Predictions of a model fitted to DFT for known or invented materials (not calculations):

[ML-r²SCAN] Cr1 Rh3 Sn1 [Pm-3m, cubic]: Debye temperature T_D = 392 K
[ML-r²SCAN] Cl3 Ge2 O7 Pr3 [P2_1, monoclinic]: maximum clamped-film piezoelectric constant e_31,f = 0.39 C/m²
[ML-r2SCAN+rVV10] dirubidium selenide [Fm-3m, cubic], at 300 K: median τ of heat-carrying phonons = 10.4 ps
[ML-r²SCAN] Hg1 Mn1 Pd2 [P6_3/mmc, hexagonal]: real part of the relative permittivity at 633 nm = -3.8
[ML-r2SCAN+rVV10] TiN(001) coating on W2B(101) (remark: this method failed a lab check): work of adhesion (capped at twice the metal surface energy) = 2.87 J/m2
[ML-r2SCAN with HSE06 band edges] CaMg2 on SiGe(001) (remark: this method failed a lab check): Schottky barrier to the valence band = 0.68 eV
[ML-HSE06 + spin-orbit coupling] Hg0.625Cd0.375Te/Hg0.375Cd0.625S0.25Te0.75 on CdTe(001): predicted E_g(Hg0.625Cd0.375Te) = 0.173 eV
[ML-r²SCAN] Ca1 O6 Pd1 Te1 [P-31c, trigonal]: average volume per atom = 12.9 Å^3/atom
[ML-r²SCAN] Ti8SnPt2 [C2/m]: lightness (L*) = 78.7
[ML-r²SCAN] B2 Mn1 Ru5 Zn5 Zr3 [P4/mbm, tetragonal]: energy width ΔE of the hyperbolic window = 0.000 eV
[ML-r2SCAN+rVV10] Cd1 Li1 P1 Se4 [P1, triclinic]: atomisation energy per atom = 3.07 eV per atom
[ML-LDA] EuMg3Co8As4 [I212121]: density of states at the Fermi level = 0.68 per eV per atom